Machine-learning estimates, not calculations

crystal & symmetry & case & method & remark & E(3+/4+) - E_VBM [eV] \\
\hline
calcium difluoride & No. 225 & defect pair of a N atom occupying a F lattice site and an O atom occupying a F lattice site & estimated HSE & shallow levels aren't counted & 0.54 \\